Estimated by a model fitted to DFT

* β-Si3N4 in P63/m, Al_Si-Na_i pair: ML-HSE06 (remark: shallow levels aren't counted) 0/-2 charge-state transition energy above the VBM 5.33 eV
* diamond cubic Si in Fd-3m, single Br atom replacing Si in the first coordination shell of one N atom in an interstitial position: ML-predicted HSE06 (remark: shallow levels aren't counted) +2/+1 ionization level above the VBM 0.65 eV
* wurtzite AlN, lithium in place of one aluminum atom next to interstitial nitrogen: estimated HSE06 (remark: shallow levels aren't counted) energy of the 0/-1 transition above the valence band top 1.96 eV
* θ-Al2O3, W on the Al site next to an Al vacancy: surrogate HSE06 (remark: shallow levels aren't counted) thermodynamic -1/-2 level above the valence band 4.26 eV